{"formula": "SbHfO4", "sg": "Cmmm", "xc": "ML-r2SCAN", "elastic tensor component C13 [GPa]": 133}
{"formula": "Cr3FeGe4P4O4", "sg": "Immm", "xc": "ML-r2SCAN", "elastic tensor component C13 [GPa]": 43}
{"formula": "YbPtBi", "sg": "P21/c", "xc": "ML-r2SCAN+rVV10", "elastic tensor component C13 [GPa]": 61}
{"formula": "Au₃Ba₂MgZn₄", "sg": "#115", "xc": "ML-r2SCAN", "elastic tensor component C13 [GPa]": 51}
{"formula": "HfCd3Si3Pd2Pt4", "sg": "P4/mmm", "xc": "ML-r2SCAN", "elastic tensor component C13 [GPa]": 130}
{"formula": "Cd₂Fe₃NbO₂₄P₆", "sg": "#146", "xc": "ML-r2SCAN+U", "elastic tensor component C13 [GPa]": 88}
{"formula": "Au₂PtSc₂VY₂", "sg": "#38", "xc": "ML-r2SCAN", "elastic tensor component C13 [GPa]": 74}
{"formula": "Al₅AuNdNi", "sg": "#44", "xc": "ML-r2SCAN", "elastic tensor component C13 [GPa]": 57}
{"formula": "Sc12AlFeCu6Bi", "sg": "R3", "xc": "ML-r2SCAN", "elastic tensor component C13 [GPa]": 50}
{"formula": "Mg2InSb2", "sg": "P-3m1", "xc": "ML-r2SCAN", "elastic tensor component C13 [GPa]": 31}
{"formula": "Ca₂RhSi", "sg": "#26", "xc": "ML-r2SCAN", "elastic tensor component C13 [GPa]": 38}
{"formula": "CaLa₃P₈Ru₈", "sg": "#123", "xc": "ML-r2SCAN", "elastic tensor component C13 [GPa]": 55}
{"formula": "Cr₂Ge₅Sc₆V", "sg": "#147", "xc": "ML-r2SCAN", "elastic tensor component C13 [GPa]": 39}
{"formula": "stillwellite-type BLaO₅Si", "sg": "#144", "xc": "ML-r2SCAN", "elastic tensor component C13 [GPa]": 95}
{"formula": "AuCoZr₄", "sg": "#124", "xc": "ML-r2SCAN", "elastic tensor component C13 [GPa]": 96}
{"formula": "AlBCsH₃O₁₀P₂", "sg": "#15", "xc": "ML-r2SCAN", "elastic tensor component C13 [GPa]": 29}